A fitted model's guesses

Calculations on orthorhombic CuMg₃₀VO₃₂ (space group No. 47) with ML-r2SCAN+U and PBEsol+U yield an optical permittivity ε_opt of 3.6.
Calculations on GaTaF6 (space group R-3) with ML-HSE yield an optical permittivity ε_opt of 2.4.
With ML-r²SCAN, we obtain for KNaZnO2 (space group C2/c) an optical permittivity ε_opt of 3.1.
With ML-r2SCANh, we obtain for monoclinic Cu₂HgSiSeS₃ (space group No. 8) an optical permittivity ε_opt of 7.6.
With ML-HSE, we obtain for Ti4BeCuPt3O16 (space group Imm2) an optical permittivity ε_opt of 5.8.
Calculations on cubic Ca₄MnSn₃O₁₂ (space group No. 229) with ML-r2SCAN+U and HSE06 yield an optical permittivity ε_opt of 4.2.
Calculations on monoclinic LiHo₃Ge₂O₈F₂ (space group No. 15) with ML-HSE yield an optical permittivity ε_opt of 3.2.
With ML-HSE, we obtain for orthorhombic Ca₃AlHO₄ (space group No. 62) an optical permittivity ε_opt of 3.2.
With ML-r²SCAN, we obtain for HgBeSe2 (space group Cc) a high-frequency dielectric constant ε∞ (r2SCAN) of 8.0.
Calculations on orthorhombic LaSi₂P₆ (space group No. 36) with ML-HSE yield an optical permittivity ε_opt of 10.
With ML-HSE06+D3, we obtain for GeSbTe2F (space group C2/m) an optical permittivity ε_opt of 16.
With ML-r²SCAN, we obtain for orthorhombic AlGa₂P₃ (space group No. 36) a high-frequency dielectric constant ε∞ (r2SCAN) of 9.